Estimated by a model fitted to DFT

[surrogate HSE06] β-Ga2O3, As on O's site next to interstitial Mn (remark: shallow levels aren't counted): +2/+1 level, VBM-referenced = 2.22 eV
[surrogate HSE06] β-SiC, B on the Si site paired with In on the C site (remark: shallow levels aren't counted): 0/-1 level relative to the VBM = 1.64 eV
[ML-predicted HSE06] wurtzite AlN, Mo on Al's site next to a vacancy of N (remark: shallow levels aren't counted): transition level above valence band (0/-1) = 4.15 eV
[ML-estimated HSE06] monoclinic HfO2 in P21/c, substitutional Mg on the Hf site directly beside the O interstitial (remark: shallow levels aren't counted): E(0/-2) − E_VBM = 1.73 eV
[estimated HSE06] α-quartz SiO2, interstitial Fe atom and a vacant Si site on neighbouring sites (remark: shallow levels aren't counted): location of ε(-1/-2) above the valence band edge = 4.87 eV
[ML-HSE06] cubic CaF2, Be on Ca's site next to C on Ca's site (remark: shallow levels aren't counted): -2/-3 thermodynamic level (from VBM) = 7.84 eV
[surrogate HSE06] monoclinic ZrO2, single Mg atom replacing Zr adjacent to W occupying one Zr site (remark: shallow levels aren't counted): -2/-3 charge-state transition energy above the VBM = 5.16 eV
[ML-HSE06] hexagonal BN, antisite boron on the nitrogen sublattice neighboring a vanadium interstitial (remark: shallow levels aren't counted): transition level above valence band (+1/0) = 3.23 eV
[ML-HSE06] rutile GeO2 in P42/mnm, nearest-neighbour pair of the K_i defect and a single Ge vacancy (remark: shallow levels aren't counted): -2/-3 charge-state transition energy above the VBM = 1.66 eV
[ML-HSE06] beta-Si3N4, interstitial Mn and I substituting for N on neighbouring sites (remark: shallow levels aren't counted): transition level above valence band (-1/-3) = 5.72 eV
[surrogate HSE06] α-Al2O3 in R-3c, C_O substitutional defect with Li at a site normally held by Al as its nearest neighbour (remark: shallow levels aren't counted): (+4/+3) level measured from the valence band maximum = 1.74 eV
[ML-HSE06] c-In2O3, Ag on In's site next to Mg on In's site (remark: shallow levels aren't counted): transition level for +1/0 relative to the VBM = 0.52 eV
[ML-predicted HSE06] germanium, complex of zinc in place of one germanium atom and a V_Ge vacancy (remark: shallow levels aren't counted): location of ε(-1/-2) above the valence band edge = 0.29 eV
[surrogate HSE06] wurtzite GaN, nearest-neighbour pair of interstitial Ni and substitutional Cd on the Ga site (remark: shallow levels aren't counted): 0/-1 thermodynamic level (from VBM) = 2.4 eV
[ML-predicted HSE06] zinc-blende GaAs in F-43m, interstitial Li next to interstitial vanadium (V, which isn't a vacancy) (remark: shallow levels aren't counted): charge-state transition level (+1/+2) referenced to the VBM = 0.84 eV
[surrogate HSE06] diamond cubic Si in Fd-3m, Ca substituting for Si immediately neighbouring the Pd_Si substitutional defect (remark: shallow levels aren't counted): transition level above valence band (+1/0) = 0.18 eV